Neural-network predictions (not calculations).

At the ML-r2SCAN and r2SCAN+rVV10 level, Cs6La3Y3Hf2Se8S8 in C2/m shows a static k value of 14.
At the ML-r2SCAN meta-GGA level, the interface between crystalline Nb3Sn and ZrO2, interfacial oxygen 4.5 nm⁻² (remark: a learned potential made the glass; this method failed a lab check) shows a gate electrode EWF of 3.9 eV.
At the ML-r2SCAN+rVV10 level, amorphous Sn50Hf33Al9Ga8 oxide (remark: a learned potential made the glass) shows a formation energy per atom (E_form) of -2.5 eV atom⁻¹.
At the ML-r2SCAN, from the Fermi surface level, SiTe2 in P-3m1 shows a ⟨ħω_p⟩ of 3.6 eV.
According to ML-r2SCAN meta-GGA, a neutral Co vacancy (V_Co) in CoO2 in Pa-3 (Co-rich conditions) has an E_f of 5.7 eV.
At the ML-r2SCAN meta-GGA level, Sc3Ir in Cmcm shows a modulus of rigidity (G) of 26 GPa.
According to ML-r2SCAN with HSE06 band edges, a Hf5Ge3/GaN (000-1) Schottky contact (remark: this method failed a lab check) has a Schottky barrier height for electrons of 0.9 eV.
According to ML-r2SCAN with hybrid band edges, Hf0.6Ga0.4O1.8 deposited on GaAs (remark: a learned potential made the glass; this method failed a lab check) has an E_c(Hf0.6Ga0.4O1.8) - E_c(GaAs) of 1.5 eV.
At the ML-r2SCAN meta-GGA level, BaSi2 in Pnma shows an average lattice thermal conductivity κ_L at 300 K without isotope scattering (Boltzmann transport equation, r2SCAN) of 1.4 W/mK.
At the ML-r2SCAN meta-GGA level, a neutral Pd vacancy (V_Pd) in Sr4Pd3Si in Pmm2 (Pd-rich conditions) shows an E_f of 1.3 eV.
At the ML-r2SCAN+rVV10 with HSE06 band edges level, tetragonal SrWO4 (112) on rhombohedral MgPdF6 (0001) shows an E_v(SrWO4) - E_v(MgPdF6) of 2.2 eV.
At the ML-r2SCAN+rVV10 level, melt-quenched amorphous Hf–Zr–La–O–N (15.3 at.% Hf, 12.4 at.% Zr, 7.8 at.% La, 59.3 at.% O and 5.2 at.% N) (remark: a learned potential made the glass) shows a formation energy per atom (E_form) of -3.6 eV atom⁻¹.